# Neural-network predictions for materials that may not exist (not simulated directly)

AgCdGaF6 (space group No. 58) / ML-r2SCAN / hole mass: 12.9 m_e
GeS4 (space group P21/c) / ML-r2SCAN+rVV10 / hole mass: 1.93 m_e
BiB3O6 (space group No. 33) / ML-r2SCAN+rVV10 / hole mass: 2.82 m_e
Sr3Hf2Nb2O12 (space group No. 217) / ML-r2SCAN / hole mass: 2.84 m_e
ordered Cs0.6Li0.4I (space group No. 62) / ML-r2SCAN+rVV10 / hole mass: 3.08 m_e
La2CoPdO6 (space group P21/c) / ML-r2SCAN+U / hole mass: 1.82 m_e
Ge(WO3)2 (space group No. 205) / ML-r2SCAN / hole mass: 4.9 m_e
CuMnZrO4 (space group No. 31) / ML-r2SCAN / hole mass: 4.1 m_e
Bi2SbAsO8 (space group No. 14) / ML-r2SCAN+rVV10 / hole mass: 2.08 m_e
Ag2Bi2GeSe6 (space group No. 9) / ML-r2SCAN+rVV10 / hole mass: 0.79 m_e
Na3LiNb2Al11O23 (space group R3m) / ML-r2SCAN / hole mass: 9.7 m_e
C20H24Cd2Cl4N2O4 (space group No. 2) / ML-r2SCAN+rVV10 / hole mass: 7.1 m_e
Ba3Sc2HfO8 (space group P-3m1) / ML-r2SCAN / hole mass: 3.9 m_e
AgInHgF6 (space group No. 163) / ML-r2SCAN / hole mass: 6.8 m_e
RbK3Na2I6 (space group No. 12) / ML-r2SCAN+rVV10 / hole mass: 2.41 m_e
Li2SO4 (space group No. 70) / ML-r2SCAN / hole mass: 4.8 m_e